formula  method  remark  density [g/cm³]
a-Fe37Co17Cr11B35  ML-r2SCAN  a learned potential made the glass  7.12
amorphous As14Sb26Al7S53  ML-r²SCAN+rVV10  a learned potential made the glass  3.83
a-Co62Sc22Zr8Sr8  ML-r2SCAN  a learned potential made the glass  6.08
melt-quenched amorphous (Ga2O3)0.645(K2O)0.224(ZrO2)0.131  ML-r²SCAN+rVV10  a learned potential made the glass  4.39
amorphous Co54Fe27B19  ML-r2SCAN  a learned potential made the glass  8.04
melt-quenched amorphous Co60B40 (at.%)  ML-r2SCAN  a learned potential made the glass  7.74
melt-quenched amorphous Sb2Se98  ML-r²SCAN+rVV10  a learned potential made the glass  4.23
melt-quenched amorphous (ZnO)0.738(In2O3)0.07(HfO2)0.107(SnO2)0.086  ML-r²SCAN+rVV10  a learned potential made the glass  6.45
melt-quenched amorphous (ZnO)0.756(Ga2O3)0.111(GeO2)0.133  ML-r²SCAN+rVV10  a learned potential made the glass  5.28
amorphous W87Y6Sr7 oxide  ML-r²SCAN+rVV10  a learned potential made the glass  5.41
a-Mo33Co32Y13B22  ML-r2SCAN  a learned potential made the glass  7.79
melt-quenched amorphous (SiO2)0.82(MgO)0.09(GeO2)0.09  ML-r²SCAN+rVV10  a learned potential made the glass  2.43